{"formula": "CsNbTeO₆", "sg": "P312", "case": "(101̄1) slab", "xc": "ML-r2SCAN", "ionization energy [eV]": 6.50}
{"formula": "Al0.75Ga0.25As0.25Sb0.75/InP on In0.8125Ga0.1875P(001)", "xc": "ML-HSE06+SOC", "remark": "this method failed a lab check", "CBO (second layer relative to the first layer) [eV]": -0.52}
{"formula": "Sr₃AlHO₄", "sg": "I4/mcm", "case": "(001) slab", "xc": "ML-r2SCAN", "ionization energy [eV]": 3.75}
{"formula": "SnO₂(N₂O₄)", "sg": "R3", "xc": "ML-HSE06", "optical dielectric constant": 2.72}
{"formula": "Ti5Sn6", "sg": "Cmmm", "xc": "ML-r2SCAN", "formation energy per atom [eV/atom]": -0.23}
{"formula": "omega-Hf", "case": "dilute Mn dopant", "xc": "ML-r2SCAN", "ΔH_sol (elemental solute reference) [eV]": 0.48}
{"formula": "IrIn₂", "sg": "Cmmm", "case": "(131) slab", "xc": "ML-RPBE", "H adsorption energy (RPBE) [eV]": -0.38}
{"formula": "RaCaGa₄O₈", "sg": "Imm2", "case": "at T = 300 K", "xc": "ML-r2SCAN", "isotopically pure κ_ph [W/m·K]": 2.73}
{"formula": "Al₀.₈₄Si₀.₁₆O₀.₇₆N₀.₅₅ glass", "xc": "ML-r2SCAN", "remark": "a learned potential made the glass", "static dielectric constant ε_0": 9.1}
{"formula": "TlOs(PO₄)₂", "sg": "P3̄", "case": "Os–Tl antisite pair, charge: 0", "xc": "ML-r2SCAN", "close anti-site pair energy [eV]": 5.03}
{"formula": "Mn5SiB2", "sg": "I4/mcm", "xc": "ML-r2SCAN", "G [GPa]": 136}
{"formula": "amorphous Sb10Te57Se33", "xc": "an ML model of a learned potential", "mass density [g cm⁻³]": 5.46}
{"formula": "BiBS₃O₁₂", "sg": "P2₁/m", "xc": "ML-r2SCAN", "estimated E_gap [eV]": 5.21}
{"formula": "V₇C₃", "sg": "Pnma", "case": "neutral vacancy on the C sublattice, carbon chemical potential at its upper limit", "xc": "ML-r2SCAN", "defect formation energy [eV]": 2.61}
{"formula": "Ga₀.₂₅Al₀.₇₅As/In₀.₉₃₇₅Al₀.₀₆₂₅As₀.₇₅P₀.₂₅ interface (substrate: GaAs(001))", "xc": "ML-HSE06+SOC", "remark": "this method failed a lab check", "CBO (second layer relative to the first layer) [eV]": -0.67}
{"formula": "PrTeBr", "sg": "P4/nmm", "xc": "ML-r2SCAN+rVV10", "conduction-band effective mass [m₀]": 0.38}